Output of a DFT surrogate for known or invented materials (not calculations).

## monolayer germanium monosulfide/tantalum nitride (110) interface
ML-r2SCAN+rVV10 with HSE06 band edges results
remark: this method failed a lab check
barrier height Φ_Bn: 1.22 eV

## monolayer gallium(II) sulfide/rhodium ditelluride interface
ML-r2SCAN+rVV10 with HSE06 band edges results
remark: this method failed a lab check
barrier height Φ_Bn: 1.34 eV

## monolayer α-In2Se3 (octahedral indium down)/iridium oxide (110) interface
ML-r2SCAN+rVV10 with HSE06 band edges results
remark: this method failed a lab check
barrier height Φ_Bn: 0.13 eV

## monolayer MoTe2 on 1T-TaSe2
ML-r2SCAN+rVV10 with HSE06 band edges results
remark: this method failed a lab check
barrier height Φ_Bn: 1.08 eV

## monolayer palladium disulfide/zirconium silicon selenide interface
ML-r2SCAN+rVV10 with HSE06 band edges results
remark: this method failed a lab check
barrier height Φ_Bn: 0.92 eV

## monolayer bismuth oxychloride/thallium (0001) interface
ML-r2SCAN+rVV10 with HSE06 band edges results
remark: this method failed a lab check
barrier height Φ_Bn: -0.42 eV

## monolayer tin monosulfide/Ti3C2Cl2 interface
ML-r2SCAN+rVV10 with HSE06 band edges results
remark: this method failed a lab check
barrier height Φ_Bn: 1.63 eV

## monolayer germanium monosulfide/molybdenum (110) interface
ML-r2SCAN+rVV10 with HSE06 band edges results
remark: this method failed a lab check
barrier height Φ_Bn: 1.04 eV

## monolayer germanium monosulfide/1T-TaS2 interface
ML-r2SCAN+rVV10 with HSE06 band edges results
remark: this method failed a lab check
barrier height Φ_Bn: 1.94 eV

## monolayer WSSe (S side down) on NiAl(110)
ML-r2SCAN+rVV10 with HSE06 band edges results
remark: this method failed a lab check
barrier height Φ_Bn: 0.56 eV

## monolayer BiOCl on PtTe
ML-r2SCAN+rVV10 with HSE06 band edges results
remark: this method failed a lab check
barrier height Φ_Bn: 0.15 eV

## monolayer bismuth oxybromide/graphite interface
ML-r2SCAN+rVV10 with HSE06 band edges results
remark: this method failed a lab check
barrier height Φ_Bn: -0.17 eV